Predictions of a model fitted to DFT

Within ML-r2SCAN+rVV10, the cubic Th3Sb4(110)/rhombohedral Bi2Se3(0001) interface (remark: this method failed a lab check) is found to have a separation work of 0.8 J/m^2.
Within ML-r2SCAN+rVV10, the tetragonal Ba2ZrO4(001)/hexagonal Zr3Al3C5(0001) interface (remark: this method failed a lab check) is found to have a separation work of 1.5 J/m^2.
Within ML-r2SCAN+rVV10, 4H SiC(0001)B on Pn-3m Cu2O(111), fit 2 (remark: this method failed a lab check) is found to have a separation work of 3.0 J/m^2.
the cubic PbS(100)/hexagonal Si3N4(10-10) interface was studied in ML-r2SCAN+rVV10 (remark: this method failed a lab check), where its separation work equals 1.5 J/m^2.